crystal & symmetry & method & result \\
\hline
orthorhombic MoO3(100) on an orthorhombic Ca2Si(001) substrate & - & ML-r²SCAN+rVV10 with HSE06 band edges & CBM of the film relative to the substrate -0.2 eV \\
CaAuNi4In2 & Pmm2, orthorhombic & ML-r²SCAN & smallest principal Drude plasma energy ħω_p 3.3 eV \\
Ca8Mg5In2P6Rh2 & Cmcm & ML-r²SCAN & hyperbolic spectral bandwidth Δ(ħω) 0.30 eV \\
KNaSnF6 & P-31c, trigonal & ML-r²SCAN shifted to the HSE06 gap & ideal solar cell efficiency for a 0.5 μm thick absorber with direct absorption only 0 % \\